| Crystal | Space group | System | Method | Remark | Result |
|---|---|---|---|---|---|
| Ga2Zn5Ag | I4/mmm | - | ML-r2SCAN meta-GGA | - | bulk modulus 81 GPa |
| monolayer α-In2Se3 (tetrahedral In down) on Pd(111) | - | - | ML-r2SCAN+rVV10 with HSE06 band edges | this method failed a lab check | electron barrier 0.61 eV |
| a-O8Si92 (ρ = 2.358 g/cm³) | - | - | ML-r2SCAN+rVV10 | a learned potential made the glass | Young's modulus 115 GPa |
| RhCaTe (201) | P-1 | - | ML-r2SCAN+rVV10 | - | surface energy 0.81 J/m² |
| α-W(100)/CuAlS2(101) interface, fit 2 | - | - | ML-r2SCAN+rVV10 | this method failed a lab check | work of separation 2.61 J/m² |
| Cd2H2SBrClO | P-1 | - | ML-r2SCAN meta-GGA | - | electronic permittivity 3.75 |
| WCrN2 (105) | I41/amd | - | ML-r2SCAN meta-GGA | - | work function 4.10 eV |
| Mn3Eu8N8 (201) | C2/m | - | ML-r2SCAN meta-GGA | - | surface energy 0.89 J/m² |
| InGaSnO5 | P2/m | Ni on In's site | ML-r2SCAN with HSE06 band edges | further charges may be stable | transition level above valence band (0/-1) 1.99 eV |
| amorphous Si72Ca17B11 oxynitride with 51% N | - | - | ML-r2SCAN+rVV10 | a learned potential made the glass | formation energy -1.99 eV/atom |
| Ga4Ag2Sc3 | C2/m | - | ML-r2SCAN meta-GGA | - | bulk modulus 91 GPa |
| IrFe14Cr | Cmmm | - | ML-PBEsol with spin–orbit coupling | - | phonon-limited resistivity at 300 K 22.2 μΩ cm |
| Sn4MgNi3La2 | P-4m2 | - | ML-r2SCAN meta-GGA | - | plasma frequency 4.05 eV |
| CaZnTe | Pnma | - | ML-r2SCAN meta-GGA | - | estimated band gap 0.11 eV |
| bilayer MgCu3I2(OH)6 | - | - | ML-r2SCAN+rVV10 | this method failed a lab check | work of separation 0.618 J/m² |
| SnIrMg (001) | Pnma | - | ML-r2SCAN meta-GGA | - | work function 3.89 eV |
| Y2SrO4 | P-1 | - | ML-r2SCAN meta-GGA | - | mean linear thermal expansion at 300 K 9.1 ppm/K |
| monolayer PtSe2 on Td-WTe2 | - | - | ML-r2SCAN+rVV10 with HSE06 band edges | this method failed a lab check | electron barrier 0.74 eV |
| IrRh3B3 | R-3 | - | ML-r2SCAN meta-GGA | - | plasma frequency 3.36 eV |
| Ni4Ta2O9 | Pbcn | (110) surface | ML-r2SCAN+rVV10 | - | surface energy 1.57 J/m² |
| NdS2(100)/BeO(10-10) interface | - | - | ML-r2SCAN+rVV10 with HSE06 band edges | 4f levels left out | valence offset (film less substrate) 2.70 eV |
| SnFe9TiPaHf4 | P-1 | - | ML-r2SCAN meta-GGA | - | plasma frequency 2.17 eV |
| Ca5Ta3O8 | R-3m | - | ML-r2SCAN meta-GGA | - | estimated band gap 0.00 eV |
| Al16Pd7Zr6 (110) | Fm-3m | - | ML-r2SCAN+rVV10 | - | surface energy 1.96 J/m² |